Machine-learning estimates, not calculations

Within surrogate HSE06, interstitial chlorine diffusion in rock-salt MgO (Fm-3m, cubic) (+1 charge state) is found to have a migration barrier of 1.61 eV.

Interstitial chromium diffusion in monoclinic ZrO2 (P2_1/c, monoclinic) (neutral) was studied in ML-estimated r²SCAN, where its migration barrier equals 2.42 eV.

Within estimated HSE06, interstitial rhenium diffusion in β-Ga2O3 (C2/m, monoclinic) (+5 charge state) is found to have a migration barrier of 1.76 eV.

Within surrogate r²SCAN, interstitial molybdenum diffusion in wurtzite BeO (P6_3mc, hexagonal) (+2 charge state) is found to have a migration barrier of 2.05 eV.

Interstitial carbon diffusion in zinc-blende AlAs (F-43m, cubic) (+2 charge state) was studied in surrogate r²SCAN, where its migration barrier equals 0.92 eV.

Within ML-HSE06, interstitial sodium diffusion in bixbyite Y2O3 (Ia-3, cubic) (+1 charge state) is found to have a migration barrier of 1.24 eV.

Within surrogate r²SCAN, Ni migration by the interstitial mechanism in WSe2 (P63/mmc) (bulk 2H, charge +2) is found to have a migration barrier of 1.15 eV.

Zr migration by the interstitial mechanism in GaSb (F-43m) (zinc-blende, charge +1) was studied in surrogate r²SCAN, where its migration barrier equals 1.69 eV.

Within ML-r²SCAN, Au migration by the vacancy mechanism in C (Fd-3m) (diamond-cubic, on C's site, paired with a vacancy of C, charge +1) is found to have a migration barrier of 7.74 eV.

Within ML-predicted r²SCAN, I migration by the interstitial mechanism in BAs (F-43m) (zinc-blende, charge +3) is found to have a migration barrier of 2.62 eV.

Diffusion of titanium-site sulfur via titanium vacancies in rock-salt TiN (Fm-3m, cubic) was studied in surrogate r²SCAN, where its migration barrier equals 3.77 eV.

Interstitial gold diffusion in zinc-blende ZnTe (F-43m, cubic) (+1 charge state) was studied in estimated r²SCAN, where its migration barrier equals 0.38 eV.

Within estimated HSE06, interstitial tantalum diffusion in zinc-blende GaP (F-43m, cubic) (+1 charge state) is found to have a migration barrier of 1.64 eV.

Within ML-estimated r²SCAN, Au migration by the interstitial mechanism in YF3 (Pnma) (orthorhombic, charge +1) is found to have a migration barrier of 1.17 eV.

Diffusion of tin-site yttrium via tin vacancies in rutile SnO2 (P4_2/mnm, tetragonal) (-5 charge state) was studied in surrogate HSE06, where its migration barrier equals 2.78 eV.

Within ML-r²SCAN, interstitial palladium diffusion in rhombohedral TaLiO3 (R3c, rhombohedral) (neutral) is found to have a migration barrier of 0.64 eV.